Surrogate-model predictions

- gallium(III) phosphide (GaP) in F-43m, #216, Bi_i migration, zinc-blende, 3+ charge state: surrogate r²SCAN migration barrier 1.55 eV